Compound	Space group	Functional	Remark	Predicted band gap [eV]
AgAsSe₃	P1̄	ML-HSE06+D3	-	1.16
Mg₂Cd₃TeS₄	P2₁	ML-HSE06 hybrid DFT	-	2.38
C₂₄H₃₄O₁₄	P1̄	ML-HSE06 hybrid DFT	-	4.67
Zn₉GaSbTe₈S	C2/c	ML-DD-r2SCANH with spin-orbit coupling	-	1.65
KLiNi₂N₂	F4̄3m	ML-HSE06 hybrid DFT	-	1.13
Zn₃P₂	P4₂/nmc	ML-HSE06 hybrid DFT	-	1.12
Cs6IrSc11O48	Cm	ML-HSE06 hybrid DFT	-	2.41
Sc₃AgICl₆	P1	ML-DD-r2SCANH with spin-orbit coupling	-	1.45
low-temperature argyrodite Li₆AsS₅I	-	ML-DD-r2SCANH with spin-orbit coupling	-	3.67
W₂Re₂O₁₃	C2	ML-HSE06 hybrid DFT	-	3.88
Bi8MoW3O20	R-3c	ML-HSE06 hybrid DFT	-	0.28
AgCo2F12	P-1	ML-HSE06 hybrid DFT	-	1.99
CrO2(TeO3)	P21/m	ML-HSE06 hybrid DFT	-	2.45
BaKSeF	P4/nmm	ML-GW (G0W0 from r2SCAN)	-	4.65
KUSe3	P63/mmc	ML-HSE06 hybrid DFT	-	1.02
Ho₃Si₂O₆Cl₅	C2/m	ML-HSE06 hybrid DFT	4f levels left out	6.36